Surrogate-model predictions

RuSe2 (100) with an YPt2 (100) overlayer by ML-r²SCAN+rVV10 (remark: this method failed a lab check: work of separation) → ideal work of separation (W_sep) 2.02 J/m^2
RbYS2 (11-20) with a Pr2O2Te (101) overlayer by ML-r²SCAN+rVV10 → ideal work of separation (W_sep) 0.79 J/m^2
Au(001) on MoC(10−10) (tungsten carbide structure) by ML-r²SCAN+rVV10 (remark: this method has passed no lab check, and failed one on pairs that react) → separation work 2.76 J/m^2
Hf (0001) with a RuO2 (101) overlayer by ML-r²SCAN+rVV10 → ideal work of separation (W_sep) 6.02 J/m^2